ML estimates for materials that may not exist (not calculations).

Hf3AlS8 (P-3m1) / ML-r2SCAN+U / compression modulus 30.0 GPa
TlEr3Te2 (Immm) / ML-r2SCAN+rVV10 / modulus of elasticity in shear 37.0 GPa
In14As57Te23Se6 glass / ML-r2SCAN+rVV10 (remark: a learned potential made the glass) / E-modulus 27.7 GPa
SrZr0.5Hf0.5O3/LaSc0.5Y0.5O3 interface on a (001) Sr0.5Pb0.5SnO3 substrate / an ML model of a dielectric-dependent hybrid + SOC (remark: this method failed a lab check) / conduction band offset (LaSc0.5Y0.5O3 relative to SrZr0.5Hf0.5O3) 0.93 eV